Surrogate-model predictions

Compound & Symmetry & Case & Method & Remark & Result \\
\hline
HfZrO$_4$ & Pc, #7 & oxygen-nitrogen pair (O$_{\mathrm{i}}$–N$_{\mathrm{O}}$), ordered alloy & surrogate HSE06 & - & E$_b$ (positive means attraction) for N$_{\mathrm{O}}^{-}$ + O$_{\mathrm{i}}^{0}$ ⇌ (N$_{\mathrm{O}}$-O$_{\mathrm{i}}$)$^{-}$ 0.73 eV \\
diamond cubic Si & Fd$\bar{3}$m, #227 & chromium-palladium pair (Cr$_{\mathrm{i}}$–Pd$_{\mathrm{Si}}$) & surrogate HSE06 & shallow levels aren't counted & (+/0) defect level above the top of the valence band 0.36 eV \\
InGaZnO$_4$ & P2/m, #10 & tungsten-iron pair (W$_{\mathrm{Ga}}$–Fe$_{\mathrm{Zn}}$), ordered alloy & estimated HSE06 & shallow levels aren't counted & (3+/2+) defect level above the top of the valence band 1.87 eV \\
beta-Ga$_2$O$_3$ & - & scandium-carbon pair (Sc$_{\mathrm{Ga}}$–C$_{\mathrm{O}}$) & ML-HSE06 & shallow levels aren't counted & (−/2−) defect level above the top of the valence band 3.91 eV \\
alpha-Al$_2$O$_3$ & - & carbon-phosphorus pair (C$_{\mathrm{i}}$–P$_{\mathrm{Al}}$) & estimated HSE06 & - & E$_b$ (positive means attraction) for E$_F$ at the VBM -2.79 eV \\
cubic BAs & F$\bar{4}$3m, #216 & tellurium-beryllium pair (Te$_{\mathrm{As}}$–Be$_{\mathrm{B}}$) & estimated HSE06 & - & E$_b$ (positive means attraction) for Be$_{\mathrm{B}}^{-}$ + Te$_{\mathrm{As}}^{+}$ ⇌ (Be$_{\mathrm{B}}$-Te$_{\mathrm{As}}$)$^{0}$ 0.77 eV \\
polar orthorhombic HfO$_2$ & - & Co$_{\mathrm{i}}$ diffusion, q=+2 & surrogate r2SCAN & - & migration barrier 2.73 eV \\
zinc-blende AlAs & - & lithium-iron pair (Li$_{\mathrm{i}}$–Fe$_{\mathrm{Al}}$) & estimated HSE06 & - & E$_b$ (positive means attraction) for Fe$_{\mathrm{Al}}^{0}$ + Li$_{\mathrm{i}}^{+}$ ⇌ (Fe$_{\mathrm{Al}}$-Li$_{\mathrm{i}}$)$^{+}$ 0.17 eV \\
anatase TiO$_2$ & - & lanthanum-carbon pair (La$_{\mathrm{Ti}}$–C$_{\mathrm{O}}$) & estimated HSE06 & shallow levels aren't counted & (+/0) defect level above the top of the valence band 3.23 eV \\
4H-SiC & - & vacancy-bismuth pair (V$_{\mathrm{Si}}$–Bi$_{\mathrm{Si}}$) & ML-HSE06 & shallow levels aren't counted & (0/−) defect level above the top of the valence band 1.8 eV \\
2H-WSe$_2$ & - & vacancy-zinc pair (V$_{\mathrm{Se}}$–Zn$_{\mathrm{W}}$) & estimated HSE06 & - & E$_b$ (positive means attraction) for Zn$_{\mathrm{W}}^{-}$ + V$_{\mathrm{Se}}^{0}$ ⇌ (Zn$_{\mathrm{W}}$-V$_{\mathrm{Se}}$)$^{-}$ 1.07 eV \\
zircon (ZrSiO$_4$) & - & sodium-titanium pair (Na$_{\mathrm{i}}$–Ti$_{\mathrm{Si}}$) & estimated HSE06 & - & E$_b$ (positive means attraction) for Ti$_{\mathrm{Si}}^{-}$ + Na$_{\mathrm{i}}^{+}$ ⇌ (Ti$_{\mathrm{Si}}$-Na$_{\mathrm{i}}$)$^{0}$ 0.73 eV \\
monoclinic ZrO2 & P21/c & Mo on Zr's site next to Sr on Zr's site & surrogate HSE06 & - & E$_b$ (positive means attraction) for Mo$_{\mathrm{Zr}}^{2+}$ + Sr$_{\mathrm{Zr}}^{0}$ ⇌ (Mo$_{\mathrm{Zr}}$-Sr$_{\mathrm{Zr}}$)$^{2+}$ 0.25 eV \\
bixbyite In2O3 & Ia-3 & N on O's site next to Y on In's site & estimated HSE06 & shallow levels aren't counted & (3+/2+) defect level above the top of the valence band 1.17 eV \\
zinc-blende GaP & - & Ni$_{\mathrm{i}}$ diffusion, q=+1 & ML-estimated r2SCAN & - & migration barrier 0.4 eV \\
cubic Sc$_2$O$_3$ & - & vacancy-aluminum pair (V$_{\mathrm{O}}$–Al$_{\mathrm{Sc}}$) & ML-predicted HSE06 & - & E$_b$ (positive means attraction) for neutral defects 0.1 eV \\
wurtzite BeO & - & iron-sulfur pair (Fe$_{\mathrm{i}}$–S$_{\mathrm{O}}$) & ML-predicted HSE06 & - & E$_b$ (positive means attraction) for S$_{\mathrm{O}}^{0}$ + Fe$_{\mathrm{i}}^{2-}$ ⇌ (S$_{\mathrm{O}}$-Fe$_{\mathrm{i}}$)$^{2-}$ 1.08 eV \\
ceria (CeO$_2$) & - & fluorine-carbon pair (F$_{\mathrm{O}}$–C$_{\mathrm{O}}$) & estimated HSE06 & - & E$_b$ (positive means attraction) for C$_{\mathrm{O}}^{-}$ + F$_{\mathrm{O}}^{+}$ ⇌ (C$_{\mathrm{O}}$-F$_{\mathrm{O}}$)$^{0}$ 0.26 eV \\
zinc-blende BN & - & nitrogen-titanium pair (N$_{\mathrm{i}}$–Ti$_{\mathrm{B}}$) & surrogate HSE06 & - & E$_b$ (positive means attraction) for E$_F$ at the VBM -0.68 eV \\
zinc-blende InP & - & Lu$_{\mathrm{i}}$ diffusion, q=+1 & surrogate HSE06 & - & migration barrier 1.26 eV \\
hexagonal La$_2$O$_3$ & P$\bar{3}$m1, #164 & tantalum-calcium pair (Ta$_{\mathrm{La}}$–Ca$_{\mathrm{La}}$) & ML-HSE06 & - & E$_b$ (positive means attraction) for neutral defects 4.13 eV \\
zinc-blende SiGe & F$\bar{4}$3m, #216 & phosphorus-cadmium pair (P$_{\mathrm{Si}}$–Cd$_{\mathrm{Si}}$), ordered alloy & ML-HSE06 & - & E$_b$ (positive means attraction) for Cd$_{\mathrm{Si}}^{2-}$ + P$_{\mathrm{Si}}^{+}$ ⇌ (Cd$_{\mathrm{Si}}$-P$_{\mathrm{Si}}$)$^{-}$ 0.67 eV \\
diamond (C) & - & ruthenium-gold pair (Ru$_{\mathrm{C}}$–Au$_{\mathrm{C}}$) & ML-HSE06 & - & E$_b$ (positive means attraction) for E$_F$ at the CBM 3.4 eV \\
wurtzite ZnO & - & iron-tin pair (Fe$_{\mathrm{i}}$–Sn$_{\mathrm{Zn}}$) & ML-HSE06 & shallow levels aren't counted & (+/0) defect level above the top of the valence band 2.36 eV \\
zinc-blende ZnSe & - & C$_{\mathrm{i}}$ diffusion, q=0 & estimated r2SCAN & - & migration barrier 1.01 eV \\
tetragonal SrTiO$_3$ & I4/mcm, #140 & tungsten-indium pair (W$_{\mathrm{Ti}}$–In$_{\mathrm{Ti}}$) & estimated HSE06 & - & E$_b$ (positive means attraction) for E$_F$ at the CBM -0.09 eV \\
hafnon (HfSiO$_4$) & - & phosphorus-gallium pair (P$_{\mathrm{Hf}}$–Ga$_{\mathrm{Si}}$) & ML-estimated HSE06 & - & E$_b$ (positive means attraction) for Ga$_{\mathrm{Si}}^{+}$ + P$_{\mathrm{Hf}}^{+}$ ⇌ (Ga$_{\mathrm{Si}}$-P$_{\mathrm{Hf}}$)$^{2+}$ 0.6 eV \\
wurtzite AlN & - & interstitial vanadium diffusion, q=0 & ML-predicted HSE06 & - & migration barrier 1.93 eV \\
alpha-Ge & - & gold-silver pair (Au$_{\mathrm{Ge}}$–Ag$_{\mathrm{Ge}}$) & surrogate HSE06 & - & E$_b$ (positive means attraction) for E$_F$ at midgap 1.1 eV \\
wurtzite GaN & - & nickel-magnesium pair (Ni$_{\mathrm{i}}$–Mg$_{\mathrm{Ga}}$) & ML-HSE06 & shallow levels aren't counted & (+/0) defect level above the top of the valence band 1.44 eV \\
rutile SnO$_2$ & P4$_2$/mnm, #136 & titanium-magnesium pair (Ti$_{\mathrm{Sn}}$–Mg$_{\mathrm{Sn}}$) & ML-HSE06 & - & E$_b$ (positive means attraction) for Mg$_{\mathrm{Sn}}^{+}$ + Ti$_{\mathrm{Sn}}^{+}$ ⇌ (Mg$_{\mathrm{Sn}}$-Ti$_{\mathrm{Sn}}$)$^{2+}$ 0.48 eV \\
periclase (MgO) & - & vacancy-lanthanum pair (V$_{\mathrm{O}}$–La$_{\mathrm{Mg}}$) & ML-predicted HSE06 & - & E$_b$ (positive means attraction) for La$_{\mathrm{Mg}}^{+}$ + V$_{\mathrm{O}}^{0}$ + e⁻ ⇌ (La$_{\mathrm{Mg}}$-V$_{\mathrm{O}}$)$^{0}$ 0.81 eV \\